Rough figures, taken from calculations and perturbed at random.

This section concerns F on O's site next to Y on Hf's site in HfZrO4 (Pc, an ordered alloy), whose metastable trap depth Ec − Et (-/2-) in approximate DFT-HSE06 is about 0.4 eV.
The entry for the In0.5Al0.5P/In0.5Ga0.5P(001) heterojunction with an interfacial O_P defect (1.55×10¹⁴ per cm²) records the approximate DFT-r2SCAN E(solute at interface) − E(solute in bulk In0.5Al0.5P) as about 0.02 eV.
Approximate DFT-r2SCAN | Be migration by the interstitial mechanism in ZrSiO4 (I41/amd, zircon-type, charge +2) | Em along [0 0 1] | 0.4 eV
For a system consisting of the Al0.25Ga0.75As/GaAs(001) heterojunction with an interfacial Bi_As defect (1.56×10¹⁴ per cm²), the approximate DFT-r2SCAN band offset shift (Al0.25Ga0.75As − GaAs) is 0.01 eV.
In this work, the upper-bound migration barrier for 3D percolation for Pt migration by the interstitial mechanism in ZnO (P63mc, wurtzite, charge 0) at the approximate DFT-r2SCAN level is 1.3 eV.
The approximate DFT-HSE06 number for the E_mig for 3D diffusion of N interstitial migration in cubic zinc telluride (ZnTe) (F-43m, zinc-blende, q=0, unpaired electrons: 1) (remark: The search reached its limit of time before it had tried every likely hop, so a lower path is likelier than usual) is 0.9 eV.
The entry for Si-doped hcp-Co at 850 K records the approximate DFT-r2SCAN grain-boundary segregation free energy ΔG_seg as about 0.11 eV.
